IrNa2TeO6 [R3] by ML-r2SCAN -> tensile modulus 102 GPa
BeMgS2 [Pca2_1] by ML-r2SCAN+rVV10 shifted to the HSE06 gap -> refractive index along the c axis at 589 nm 2.2
PH4TcO4 [I4_1/a] by ML-r2SCAN+rVV10 -> effective hole mass parallel to the ab plane 17 m₀
AuMgCaSi2 [I-4m2] by ML-r2SCAN -> elastic modulus c11 141 GPa
Cu2InBSeS3 [P1] by ML-r2SCAN -> absolute hydrostatic piezoelectric constant dh 0.7 pC/N
orthorhombic LaOS(201) with a pyrite CuS2(100) overlayer by ML-r2SCAN+rVV10 -> interface dipole (ID) 1.0 eV
Na2Mo(PO4)2 [P-3] by ML-r2SCAN+U shifted to the HSE06 gap -> ideal solar cell efficiency for a 0.5 μm thick absorber with direct absorption only 7 %
Ba2Ca5Mg2Sc3Zn2 [R3] by ML-r2SCAN (remark: probably metallic, and in good metals electrons carry most of the heat) -> minimum lattice thermal conductivity 0.43 W/(m K)
InIr2FeN [P4/mmm] by ML-r2SCAN -> reflectivity for light of wavelength 450 nm 47 %
AmMn2Eu3O8 [Amm2] by ML-r2SCAN+U -> degree of spin polarisation at the Fermi energy 100 %
Ni2TeO5 [C2/m] by ML-r2SCAN shifted to the HSE06 gap -> zero-frequency electronic birefringence Δn(0) 0.06
Tl2ZnSnCl6 [P1] by ML-r2SCAN -> r2SCAN band gap without spin-orbit coupling 3.4 eV
Sc10AsSe2S4 [Immm] by ML-r2SCAN+rVV10 -> reflectivity for light of wavelength 550 nm 46 %
C4H3ClO4 [P2_1/c], at a temperature of 300 K by ML-r2SCAN -> thermal diffusivity due to phonons 0.9 mm²/s
Ba4SbNTe [Cmcm] by ML-r2SCAN with spin–orbit coupling -> conduction-band spin-splitting coefficient α 0.000 eV Å
HgGeSb2 [I-42d] by ML-r2SCAN+rVV10 and r2SCAN -> largest longitudinal piezoelectric voltage constant 6 mV m/N